These calculated values have been blurred a little, so none is exact.

For the (2+/0) transition level below the conduction band for a substitutional Sn impurity at the Si site neighboring an O vacancy (Sn_Si–V_O) in low quartz (SiO₂) (remark: Sn_Si–v_O(+2) may not be converged), the approximate DFT-HSE06 value is 5.7 eV.
The approximate DFT-HSE06 prediction for the (0/−) acceptor level below the conduction band of a substitutional Mg impurity at the Ga site neighboring a substitutional Mn impurity at the Ga site (Mg_Ga–Mn_Ga) in GaN is 1.60 eV.
The table lists the approximate DFT-HSE06 (0/−) acceptor level below the conduction band for substitutional Be neighboring substitutional Be (Be_C–Be_C) in diamond (C) as 3.6 eV.
Applied to a substitutional Ga impurity at the Si site neighboring a substitutional S impurity at the O site (Ga_Si–S_O) in α-quartz SiO₂ (P3₂21), approximate DFT-HSE06 gives the (0/−) acceptor level below the conduction band as 4.7 eV.
For C on N's site next to Zr on Al's site in wurtzite AlN (P63mc), we find the approximate DFT-HSE06 (0/−) acceptor level below the conduction band to be about -0.44 eV.
We consider C on O's site next to Ge on Si's site in alpha-quartz SiO2 (P3221) (remark: C_O–Ge_Si can rearrange into a lower defect), for which the approximate DFT-HSE06 (0/−) acceptor level below the conduction band is 3.06 eV.
Q: What is the approximate DFT-HSE06 (2−/3−) triple acceptor level below the conduction band for a Be vacancy neighboring a Be vacancy (V_Be–V_Be) in wurtzite BeO (remark: v_Be–v_Be(-3) may not be converged; v_Be–v_Be can rearrange into a lower defect)? A: about 6.5 eV.
For a system consisting of a substitutional Sb impurity at the Si site neighboring H at an interstitial site (Sb_Si–Hᵢ) in zinc-blende Si₀.₅Ge₀.₅ (an ordered alloy) (remark: Sb_Si–H_i(0) can rearrange into a lower defect; Sb_Si–H_i can rearrange into a lower defect), the approximate DFT-HSE06 (2+/0) transition level below the conduction band is 1.26 eV.
For a system consisting of a C interstitial (Cᵢ) in C (Fd3̄m), the approximate DFT-HSE06 (−/2−) double acceptor level below the conduction band is -0.37 eV.
Going by approximate DFT-HSE06, the (+/2−) transition level below the conduction band for N on O's site next to Sc on Zr's site in monoclinic ZrO2 (P21/c) should be 2.79 eV.
The approximate DFT-HSE06 result for the (2+/0) transition level below the conduction band of a substitutional Ga impurity at the Al site neighboring an O vacancy (Ga_Al–V_O) in alpha-Al₂O₃ is 4.50 eV.
Method: approximate DFT-HSE06; property: (−/2−) double acceptor level below the conduction band; structure: Be on B's site next to Be on B's site in cubic BAs (F-43m); value: 1.7 eV.
Here the (0/2−) transition level below the conduction band for a Hf vacancy neighboring an O vacancy (V_Hf–V_O) in ordered Hf₀.₅Zr₀.₅O₂ (Pc, an ordered alloy) (remark: the host may rearrange around v_Hf–v_O(0)) is given by approximate DFT-HSE06 as about 4.48 eV.
The entry for a substitutional Ge impurity at the La site neighboring a substitutional N impurity at the O site (Ge_La–N_O) in hexagonal La₂O₃ (remark: the host may rearrange around Ge_La–N_O(-2)) records the approximate DFT-HSE06 (0/2−) transition level below the conduction band as 1.2 eV.
For reference, the approximate DFT-HSE06 (2+/+) double donor level below the conduction band for As on Si's site next to Te on Si's site in diamond cubic Si (Fd-3m) is 1.06 eV.
